Every entry in this file is a machine-learned estimate of what the listed functional would return, not a calculated or measured result. Some random noise has been added.

The ML-predicted hybrid DFT (HSE06) value of the binding energy (positive if they attract) (between neutral defects) for an In_{Si}-In_{Si} pair in zircon-type hafnium(IV) silicate is 0.04 eV.
Property: association energy (neutral pair from neutral constituents, energy cost of separating the pair); system: the Pd–Hf complex (Pd(i)–Hf(Si)) in zircon-type ZrSiO4; ML-predicted hybrid DFT (HSE06) value: 0.7 eV.
Result for Bi_Si–Cr_i in 3C-silicon carbide (No. 216), ML-predicted hybrid DFT (HSE06) level, association energy for neutral defects (positive if bound): 0.5 eV.
ML-predicted hybrid DFT (HSE06) puts the complex binding energy (neutral defects, positive = bound) for B on In's site next to H on O's site in bixbyite In2O3 (Ia-3) at 0.6 eV.
Based on ML-predicted hybrid DFT (HSE06), the binding energy (positive = bound) for neutral defects for the chromium-zinc pair (Cr<sub>i</sub>–Zn<sub>i</sub>) in zincblende boron monoarsenide is estimated at 1.3 eV.
